Os(0001) in contact with rock salt-structured NaF(110) by ML-r²SCAN+rVV10 with HSE06 band edges => electron barrier 3.8 eV